Machine-learning estimates for known or invented materials:

When a film of YPd3(110) on trigonal SiO2(10-10) is calculated with ML-r2SCAN+rVV10 (remark: this method failed a lab check), the work of separation (WoS) is 2.77 J/m². When the (01-17) face of ZrTaC [#156] is calculated with ML-DFT (r2SCAN), the E_vac − EF is 3.83 eV. When Mg(0001) on a calcium hexaboride-type LaB6(111) substrate is calculated with ML-r2SCAN+rVV10 (remark: this method failed a lab check), the interfacial cleavage energy is 1.21 J/m². When the NiAl(110)/rhombohedral Al2O3(0001) interface is calculated with ML-r2SCAN+rVV10 with HSE06 band edges (remark: this method failed a lab check), the barrier height ΦBn is 4.33 eV. When CoNi3Be4 [#229] is calculated with ML-DFT (r2SCAN), the free-carrier plasma frequency is 5.16 eV. We ran ML-DFT (r2SCAN) on CsIn3 [#119] (remark: without LO-TO splitting) and found that its ω_max(Γ) is 189 1/cm. We ran ML-r2SCAN+U on the (132) face of PbLaFe2O6 [#44] and found that its surface energy is 0.92 J/m². When RhMnPt2 [R-3m] is calculated with ML-DFT (r2SCAN), the predicted electronic band gap is 0.00 eV. We ran ML-DFT (r2SCAN) on CaMn4Sb6 [#121] and found that its predicted electronic band gap is 0.00 eV. We ran ML-r2SCAN with HSE06 band edges on the ZnO(000-1)–ZrVSi interface (remark: this method failed a lab check) and found that its barrier height ΦBn is 0.18 eV. We ran ML-hybrid DFT (HSE06) on BaSr2Si3Sb6 [#123] and found that its predicted electronic band gap is 0.00 eV. When Ge3Te5 [P-3m1] is calculated with ML-DFT (r2SCAN), the bulk elastic modulus is 25.6 GPa.